Within ML-r2SCAN, BaMg2AuCa (I4mm) is found to have an imaginary dielectric function ε2 (interband only) at 1.5 eV of 16.2.
La3Cu2Ni6B6Au2 (P4mm, #99) was studied in ML-r2SCAN, where its imaginary dielectric function ε2 (interband only) at 1.5 eV equals 22.0.